These calculated values have been blurred a little, so none is exact.

Turning to substitutional S on Si site 7 (4 Ti and 3 Si neighbours) in plane 1 of the a-Ti0.50Si0.50/Si contact (wide sample 4), the approximate r2SCAN (VASP, unrelaxed) electron injection barrier shift amounts to about -0.13 eV.
Based on approximate r2SCAN (VASP, relaxed), the electron injection barrier shift for Ga substituting for Si in atomic layer 1 of the interface between amorphous Ti0.50Si0.50 and Si (site 4, coordinated by 4 Ti and 4 Si, sample 3) is estimated at 0.10 eV.
If approximate r2SCAN (Ansatz, on VASP's structure, k points: 4) is used for B for Si in plane 3 (site 4, with 4 Si as neighbours) at a contact of amorphous Ti0.50Si0.50 on Si, sample 14, the resulting electron injection barrier shift is 0.26 eV.
The approximate r2SCAN (Ansatz, on VASP's structure, k points: 4, spin orbit: False) electron injection barrier shift for B for Si in plane 3 (site 2, with 4 Si as neighbours) at a contact of amorphous Hf0.50Si0.50 on Si, sample 1 is about 0.7 eV.
Here the electron injection barrier shift for In substituting for Si in plane 2 (site 1, 4 Si neighbors) at the a-Ti0.33Si0.67/Si interface, sample 3 is given by approximate r2SCAN (VASP, relaxed) as 0.2 eV.
In this work, the electron injection barrier shift for Se substituting for Si in atomic layer 2 of the interface between amorphous Ti0.50Si0.50 and Si (site 4, coordinated by 2 Ti and 3 Si, sample 23) at the approximate r2SCAN (VASP, relaxed) level is about -0.2 eV.
Result for In substituting for Si in plane 4 (site 1, 4 Si neighbors) at the a-Mo0.33Si0.67/Si interface, sample 2, approximate HSE06+SOC level, electron injection barrier shift: about 0.4 eV.
The short answer is that the approximate r2SCAN (VASP, relaxed, k points: 4, spin orbit: False) electron injection barrier shift for Sb substituting for Si in atomic layer 2 of the interface between amorphous Co0.50Si0.50 and Si (site 4, coordinated by 1 Co and 4 Si, sample 2) is about -0.16 eV.
The approximate r2SCAN (VASP, unrelaxed) data give the electron injection barrier shift for a-Ti0.50Si0.50/Si (wide contact sample 3, dopant: As_Si, plane 5, site 3, NN: 4 Si) as -0.24 eV.
Approximate r2SCAN (Ansatz, unrelaxed) | sample 4 of the a-Ti0.50(Si,Ge)0.50/Si0.5Ge0.5 contact stack with P in place of Ge in the film (site 6, coordination shell of 7 Ti, 1 Ge and 1 Si) | electron injection barrier shift | about 0.09 eV
We consider Ga_Ge on the film side of the a-Ti0.50(Si,Ge)0.50/Si0.5Ge0.5 interface (site 13, coordinated by 8 Ti and 1 Si, sample 3), for which the approximate HSE06 (VASP, unrelaxed, k points: 2) electron injection barrier shift is -0.1 eV.
Entry for Ga substituting for Si in atomic layer 1 of the interface between amorphous Ti0.50Si0.50 and Si (site 1, coordinated by 3 Ti and 3 Si, sample 11): approximate r2SCAN (VASP, unrelaxed) electron injection barrier shift = -0.1 eV.
Turning to the B dopant occupying Si site 2 in the amorphous Ti0.50Si0.50 contact film on Si (wide sample 6, neighboring atoms: 3 Ti and 3 Si), the approximate HSE06+SOC electron injection barrier shift amounts to 0.1 eV.
